{"compound": "a-Si₀.₄₅Y₀.₃₁Al₀.₂₄O₀.₉₅₄N₀.₅₁₄", "method": "ML-r2SCAN meta-GGA", "remark": "a learned potential made the glass", "static dielectric constant": 11.3}
{"compound": "CuInSeS", "space_group": "Pmm2", "method": "ML-r2SCAN meta-GGA", "predicted electronic band gap [eV]": 0.05}